1. Si impurity in Ni at T = 500 K: ML-r2SCAN free energy of segregation to grain boundaries -0.41 eV
2. ytterbium copper germanide YbCu2Ge3 (P2/c, #13): ML-r2SCAN shear modulus 41.1 GPa
3. h-yttrium indium oxide, Er replacing In: an ML model of the study of a defect (r2SCAN, against HSE06's band edges) (remark: further charges may be stable) defect's formation energy in mid-gap, under the growth that favours it 0.35 eV
4. platinum gallium selenide PtGaSe (Pca2_1, #29), N substitutional on Se (N_Se): ML-DD-RSH-CAM (remark: further charges may be stable) transition level above valence band (+1/0) 0.14 eV
5. Mn-Fe-Pt compound Mn2FePt (Imm2, #44): ML-r2SCAN (remark: without LO-TO splitting) highest zone-center phonon 255 cm-1
6. cubic BaSe(100) on trigonal SrMg2As2(10-11): ML-r2SCAN+rVV10 with HSE06 band edges valence offset (film less substrate) -1.20 eV
7. amorphous La55Si28Sc17 oxynitride with 6% N: ML-HSE06 (remark: a learned potential made the glass) estimated gap with tail states 4.75 eV
8. Ag2ZnGeTe3S (Cm, #8), neutral vacancy on the Ag sublattice (V_Ag), Ag-rich regime: ML-r2SCAN formation energy 0.18 eV
9. barium magnesium antimonide BaMg2Sb2 (P-3m1, #164): ML-r2SCAN and r2SCAN+rVV10 static dielectric constant 14.0
10. ordered In0.875Ga0.125P (F-43m, #216), Mn substitutional on Ga (Mn_Ga): ML-HSE06 (remark: further charges may be stable) transition level above valence band (+1/0) 0.01 eV
11. Ti2CN (Fd-3m, #227), (331) surface: ML-r2SCAN surface energy 2.72 J/m2
12. magnesium barium nitride Mg2BaN2 (I4/mmm, #139), vacancy on the N sublattice (V_N), in the growth limit that most favours this defect: ML-r2SCAN with HSE06 band edges (remark: further charges may be stable) formation energy with Fermi level in mid gap 0.19 eV
13. Mn-Co-Ir compound Mn4CoIr3 (P-6m2, #187): ML-r2SCAN plasma frequency 3.31 eV
14. cadmium scandium sulfide CdSc2S4 (Cmcm, #63), (110) surface, from the bulk band edges: ML-HSE06 ionization potential 6.43 eV
15. Zr4C3Cl2 (P-3m1, #164): ML-r2SCAN+D4 shear modulus 39.3 GPa
16. RaSi2S2N2 (Pbcn), N vacancy: ML-r2SCAN with HSE06 band edges (remark: further charges may be stable) transition level above valence band (0/-1) 3.17 eV
17. RhSbS3 (Pnma, #62), B substitutional on Sb (B_Sb), in the growth limit that most favours this defect: ML-r2SCAN with HSE06 band edges (remark: further charges may be stable) formation energy with Fermi level in mid gap 1.64 eV
18. W3Be on an a-HfO2 substrate, with 4.5 O/nm² at the interface: ML-r2SCAN (remark: a learned potential made the glass) unrelaxed work of separation 3.24 J/m²
19. Ca2LuSbO6 (R-3, #148): ML-r2SCAN formation energy -2.93 eV/atom
20. junction between Hg0.4375Cd0.5625S0.6875Se0.3125 and Zn0.5Hg0.5Te on InAs(001): ML-HSE06 + spin-orbit coupling (remark: this method failed a lab check) electron barrier from the first layer into the second 0.76 eV
21. Sb4Te3S3 (Pmc21), S and Te on each other's sites, charge: 0: ML-r2SCAN+rVV10 energy to exchange two nearby atoms -0.09 eV
22. amorphous Si46Y41Al13 oxide: ML-r2SCAN with HSE06's shift (remark: a learned potential made the glass; this method failed a lab check) estimated Tauc gap 6.32 eV
23. 1L-PdS2/Cu(110): ML-r2SCAN+rVV10 unrelaxed work of separation 1.32 J/m²
24. tetragonal TaO2(100) on a tetragonal BaTe2(112) substrate: ML-r2SCAN+rVV10 with HSE06 band edges (remark: this method failed a lab check) electron barrier 0.54 eV